Estimates for ideal, clean interfaces

{"compound": "erbium arsenide (100)/Sr3BiN(110)", "method": "ML-estimated r2SCAN+rVV10", "remark": "this method failed a lab check: work of separation", "work of separation [J/m²]": 0.62}
{"compound": "antimony(0001)/platinum diselenide (0001)", "method": "ML-estimated r2SCAN+rVV10", "work of separation [J/m²]": 0.35}
{"compound": "YZn(111)/Ti3AlC(111)", "method": "ML-estimated r2SCAN+rVV10", "work of separation [J/m²]": 3.06}
{"compound": "zirconium monosulfide (001)/lithium cyanamide (100)", "method": "ML-estimated r2SCAN+rVV10", "remark": "this method failed a lab check: work of separation", "work of separation [J/m²]": 0.6}
{"compound": "triiron silicide (111)/niobium(100)", "method": "ML-estimated r2SCAN+rVV10", "work of separation [J/m²]": 4.77}
{"compound": "ferroelectric orthorhombic hafnium oxide (210)/strontium indate (100)", "method": "ML-estimated r2SCAN+rVV10", "work of separation [J/m²]": 1.96}
{"compound": "copper disulfide (100)/CoPt(100)", "method": "ML-estimated r2SCAN+rVV10", "work of separation [J/m²]": 2.75}
{"compound": "ruthenium monosilicide (100)/lead selenide (100)", "method": "ML-estimated r2SCAN+rVV10", "work of separation [J/m²]": 1.3}
{"compound": "ZrPtGe(100)/scandium digermanide (010)", "method": "ML-estimated r2SCAN+rVV10", "work of separation [J/m²]": 4.01}
{"compound": "palladium(001)/anti-CdI2-type diniobium carbide (01−11) interface", "method": "ML-estimated r2SCAN+rVV10", "remark": "this method has passed no lab check, and failed one on pairs that react", "work of separation [J/m²]": 4.17}
{"compound": "Pt2Si3(0001)/barium carbonate (100)", "method": "ML-estimated r2SCAN+rVV10", "remark": "this method failed a lab check: work of separation", "work of separation [J/m²]": 0.72}
{"compound": "tantalum diantimonide (20-1)/strontium oxide (100)", "method": "ML-estimated r2SCAN+rVV10", "remark": "this method failed a lab check: work of separation", "work of separation [J/m²]": 0.59}
{"compound": "hafnium(0001)/B-terminated rhenium diboride-type rhenium diboride (0001) interface", "method": "ML-estimated r2SCAN+rVV10", "remark": "this method has passed no lab check, and failed one on pairs that react", "work of separation [J/m²]": 5.09}
{"compound": "zinc(0001)/C40-type niobium disilicide (0001) interface", "method": "ML-estimated r2SCAN+rVV10", "remark": "this method has passed no lab check, and failed one on pairs that react", "work of separation [J/m²]": 2.17}
{"compound": "palladium diantimonide (110)/gadolinium aluminate (100)", "method": "ML-estimated r2SCAN+rVV10", "remark": "this method failed a lab check: work of separation", "work of separation [J/m²]": 0.87}